{"formula": "triclinic La36 Mo5 O72 Te1", "sg": "P-1", "xc": "ML-r²SCAN", "remark": "without LO-TO splitting", "highest Γ-point phonon frequency [cm-1]": 745}
{"formula": "orthorhombic O9 Se3 Tl2", "sg": "Pnma", "xc": "ML-r²SCAN", "remark": "without LO-TO splitting", "highest Γ-point phonon frequency [cm-1]": 862}
{"formula": "monoclinic lanthanum aluminum oxide LaAlO₃", "sg": "C2/c", "xc": "ML-r²SCAN", "remark": "without LO-TO splitting", "highest Γ-point phonon frequency [cm-1]": 879}
{"formula": "trigonal yttrium tin sulfide Y₃SnS₂", "sg": "P-3m1", "xc": "ML-r²SCAN", "remark": "without LO-TO splitting", "highest Γ-point phonon frequency [cm-1]": 288}
{"formula": "SnSiTe4", "sg": "I-4", "xc": "ML-r²SCAN", "remark": "without LO-TO splitting", "highest Γ-point phonon frequency [cm-1]": 356}
{"formula": "tetragonal tantalum niobium platinum nitride Ta₄Nb₂Pt₂N", "sg": "I-42m", "xc": "ML-r²SCAN", "remark": "without LO-TO splitting", "highest Γ-point phonon frequency [cm-1]": 565}
{"formula": "rhombohedral potassium magnesium phosphide K₄MgP₂", "sg": "R-3m", "xc": "ML-r2SCAN+rVV10", "remark": "without LO-TO splitting", "highest Γ-point phonon frequency [cm-1]": 426}
{"formula": "rhombohedral Al1 Ge2 Se6", "sg": "R3", "xc": "ML-r2SCAN+rVV10", "remark": "without LO-TO splitting", "highest Γ-point phonon frequency [cm-1]": 330}
{"formula": "triclinic Mo2 Ni3 O13 Si2", "sg": "P-1", "xc": "ML-r²SCAN", "remark": "without LO-TO splitting", "highest Γ-point phonon frequency [cm-1]": 1058}
{"formula": "tetragonal As1 Fe1 O6 Sn1", "sg": "P4₂nm", "xc": "ML-r2SCAN+U", "remark": "without LO-TO splitting", "highest Γ-point phonon frequency [cm-1]": 795}
{"formula": "Ni2GeO4", "sg": "Pbam", "xc": "ML-r2SCAN+U", "remark": "without LO-TO splitting", "highest Γ-point phonon frequency [cm-1]": 691}
{"formula": "monoclinic Ba1 Ca15 Ge16 O48", "sg": "C2", "xc": "ML-r2SCANh", "remark": "without LO-TO splitting", "highest Γ-point phonon frequency [cm-1]": 847}
{"formula": "monoclinic neodymium yttrium tantalum carbide NdYTa₃₀C₃₂", "sg": "P2₁/m", "xc": "ML-r²SCAN", "remark": "without LO-TO splitting", "highest Γ-point phonon frequency [cm-1]": 746}
{"formula": "cubic intermetallic ScIr", "sg": "Pm-3m", "xc": "ML-r²SCAN", "remark": "without LO-TO splitting", "highest Γ-point phonon frequency [cm-1]": 225}
{"formula": "trigonal terbium iron gallium selenide Tb₃FeGaSe₇", "sg": "P-3m1", "xc": "ML-r²SCAN", "remark": "without LO-TO splitting", "highest Γ-point phonon frequency [cm-1]": 259}
{"formula": "trigonal rubidium potassium technetium oxide Rb₃KTc₂O₈", "sg": "P-3m1", "xc": "ML-r2SCANh", "remark": "without LO-TO splitting", "highest Γ-point phonon frequency [cm-1]": 930}
{"formula": "NiAu3O6", "sg": "C2/c", "xc": "ML-r2SCAN+U", "remark": "without LO-TO splitting", "highest Γ-point phonon frequency [cm-1]": 685}
{"formula": "monoclinic zirconium barium fluoride ZrBa₂F₈", "sg": "C2/m", "xc": "ML-r2SCAN+rVV10", "remark": "without LO-TO splitting", "highest Γ-point phonon frequency [cm-1]": 552}
{"formula": "monoclinic B1 Cr1 H1 Li1 O4", "sg": "Cc", "xc": "ML-r2SCAN+U", "remark": "without LO-TO splitting", "highest Γ-point phonon frequency [cm-1]": 2938}
{"formula": "Ca6CoMo3Ru2O17", "sg": "P21", "xc": "ML-r2SCAN+U", "remark": "without LO-TO splitting", "highest Γ-point phonon frequency [cm-1]": 761}
{"formula": "trigonal zirconium ruthenium oxide ZrRu₂O₆", "sg": "P-31m", "xc": "ML-r²SCAN", "remark": "without LO-TO splitting", "highest Γ-point phonon frequency [cm-1]": 695}
{"formula": "orthorhombic cesium yttrium cadmium selenide CsYCdSe₃", "sg": "Cmcm", "xc": "ML-HSEsol", "remark": "without LO-TO splitting", "highest Γ-point phonon frequency [cm-1]": 222}
{"formula": "orthorhombic S5 Sc7 Se3", "sg": "Fmm2", "xc": "ML-r²SCAN", "remark": "without LO-TO splitting", "highest Γ-point phonon frequency [cm-1]": 342}
{"formula": "trigonal O5 Pa3 Rb2 Si5 Tl2", "sg": "P-3m1", "xc": "ML-r²SCAN", "remark": "without LO-TO splitting", "highest Γ-point phonon frequency [cm-1]": 676}
{"formula": "monoclinic Cl6 Rb2 Se1", "sg": "P2₁/c", "xc": "ML-r2SCAN+rVV10", "remark": "without LO-TO splitting", "highest Γ-point phonon frequency [cm-1]": 302}
{"formula": "Na2S3O8(TeO3)2", "sg": "P-1", "xc": "ML-r²SCAN", "remark": "without LO-TO splitting", "highest Γ-point phonon frequency [cm-1]": 1279}
{"formula": "triclinic CoWO₃(SeO₃)·H₂O", "sg": "P-1", "xc": "ML-r2SCAN+U", "remark": "without LO-TO splitting", "highest Γ-point phonon frequency [cm-1]": 3575}
{"formula": "orthorhombic intermetallic LaSn₈Bi₆", "sg": "Pmn2₁", "xc": "ML-r2SCAN+rVV10", "remark": "without LO-TO splitting", "highest Γ-point phonon frequency [cm-1]": 159}
{"formula": "orthorhombic Ba1 Co6 Cu2 O24 Sr7", "sg": "Amm2", "xc": "ML-r2SCAN+U", "remark": "without LO-TO splitting", "highest Γ-point phonon frequency [cm-1]": 649}
{"formula": "monoclinic strontium barium telluride SrBa₅Te₆", "sg": "C2/m", "xc": "ML-r2SCAN+rVV10", "remark": "without LO-TO splitting", "highest Γ-point phonon frequency [cm-1]": 128}
{"formula": "Fe-langasite Ba₃Fe₃SbSi₂O₁₄", "xc": "ML-r2SCAN+U", "remark": "without LO-TO splitting", "highest Γ-point phonon frequency [cm-1]": 979}
{"formula": "CuSe3", "sg": "Im-3m", "xc": "ML-r2SCAN+rVV10", "remark": "without LO-TO splitting", "highest Γ-point phonon frequency [cm-1]": 190}